A fitted model's guesses.

Task: estimate the ML-r2SCAN+rVV10 with HSE06 band edges result for Fm-3m K2PdCl6(111) on Fm-3m CdF2(110).
Answer: valence band offset ΔE$_v$ (positive if lower in CdF$_2$) 0.88 eV